Estimates, from a fitted model

# ML-estimated index of refraction; ML-estimated band gap [eV]
ReH$_4$NSe$_4$: 2.6, 1.6
Cu(SbF6)F: 1.4, 3.9
Pnma CaSc$_2$CuO$_5$: 2.1, 2.5
Pnma Ca$_{0.8}$La$_{0.2}$Ti$_{0.95}$Fe$_{0.05}$O$_3$: 2.3, 2.6
LuGG: 1.9, 4.9
K$_2$EuBr$_3$F$_{13}$: 1.5, 3.0
Ba$_2$PbF$_6$: 1.6, 6.0
Na$_2$GaH$_4$ClO$_4$: 1.5, 5.6
SiPt$_2$O$_4$: 2.5, 2.2
Hf$_2$Sm$_2$O$_7$: 2.0, 5.0
RbBaF$_3$: 1.4, 9.9
Cs$_2$AlAgBr$_6$: 1.8, 4.0
Ba$_2$K$_2$O$_{12}$S$_3$: 1.6, 7.7
Ag$_2$PdGaF$_7$: 1.6, 3.0
CuCr$_{0.9}$Mg$_{0.1}$O$_2$: 2.5, 3.1
TiZn$_3$H$_{12}$Br$_6$O$_8$: 1.8, 3.3